Approximate values from a learned model for known or invented materials.

Task: estimate the ML-r2SCAN+rVV10 with HSE06 band edges result for R-3m PdCoO2(01-12) on Fm-3m K2Te(111) (remark: this method failed a lab check).
Answer: electron barrier 1.49 eV

Q: What does ML-r2SCAN, averaged at 300 K, over all directions give for PdSO4 in C2/c?
A: The mean hole mass is 4.7 mₑ.

Q: What does an ML model of a dielectric-dependent hybrid with spin–orbit coupling give for the junction between NaNbO3 and Ba0.5Ca0.5TiO3 on a (001) SrGeO3 substrate (remark: this method failed a lab check)?
A: The hole barrier from the first layer into the second is -0.43 eV.

Q: What does ML-r2SCAN give for RhNiC2 in Cm?
A: The formation energy is 0.18 eV/atom.

Q: What does ML-r2SCAN+rVV10 give for a HgSe(01-15) slab in R-3?
A: The ionization potential is 5.58 eV.

Q: What does ML-HSE06 on a learned potential's paths give for W vacancy hopping in Y5CuW8O32 in C2 (ion charge: 1, path: the easiest)?
A: The migration barrier is 2.72 eV.

Task: estimate the ML-r2SCAN+rVV10 with HSE06 band edges result for antimonene monolayer/Ir(100) (remark: this method failed a lab check).
Answer: electron barrier 1.00 eV

Q: What does ML-r2SCAN+rVV10 with HSE06 band edges give for Os(0001) in contact with K-terminated KMgF3(001)?
A: The electron barrier is 6.05 eV.

Task: estimate the ML-r2SCAN result for a Ge2S3(001) slab in C2/c.
Answer: ionization potential 6.26 eV

Q: What does ML-r2SCAN+rVV10 give for a film of Sr2Si(100) on La2O2Se(0001) (remark: this method failed a lab check)?
A: The work of separation is 0.69 J/m².

Task: estimate the ML-r2SCAN result for glassy Y0.68Si0.32O0.92N0.49 (remark: a learned potential made the glass).
Answer: formation energy -2.79 eV/atom

Task: estimate the ML-HSE06 with spin–orbit coupling result for Hg0.3125Zn0.6875S0.1875Se0.8125/Cd0.0625Mg0.9375S on Ge(110) (remark: this method failed a lab check).
Answer: hole barrier from the first layer into the second 1.69 eV